Estimated by a model fitted to DFT

Crystal & Method & Remark & Work of separation [J m-2] \\
\hline
WTe$_{2}$(001) on an Y$_{3}$Ge$_{4}$(001) substrate & estimated r²SCAN+rVV10 & - & 0.8 \\
MgO(100) on a PrOCl(001) substrate & estimated r²SCAN+rVV10 & - & 0.3 \\
LaS(100) on a CdTe(100) substrate & estimated r²SCAN+rVV10 & this method failed a lab check: work of separation & 0.9 \\
Pb(001)–Ru-terminated RuSi(111) (caesium chloride structure) interface & estimated r²SCAN+rVV10 & this method has passed no lab check, and failed one on pairs that react & 2 \\
I4/m Nb4N5(001) on Fm-3m HfN(100) & estimated r²SCAN+rVV10 & - & 3.5 \\
Pt(110) on a LaYO$_{3}$(001) substrate & estimated r²SCAN+rVV10 & this method failed a lab check: work of separation & 2 \\
Fd-3m SrPd2(100) on P-6m2 LiPd(0001) & estimated r²SCAN+rVV10 & - & 2.1 \\
MgAg(111) on a Na$_{2}$HgO$_{2}$(001) substrate & estimated r²SCAN+rVV10 & this method failed a lab check: work of separation & 1 \\
LaPt$_{2}$(110) on a HgCdTe$_{2}$(112) [zincblende (110)] substrate & estimated r²SCAN+rVV10 & this method failed a lab check: work of separation & 1.6 \\
MgO(100) on a TlBiS$_{2}$(0001) substrate & estimated r²SCAN+rVV10 & - & 0.2 \\
ZrS$_{3}$(001) on a CrSi$_{2}$(10$\bar{1}$0) substrate & estimated r²SCAN+rVV10 & - & 1.8 \\
Nb(110) on a Gd$_{2}$BiO$_{2}$(001) substrate & estimated r²SCAN+rVV10 & - & 2.9 \\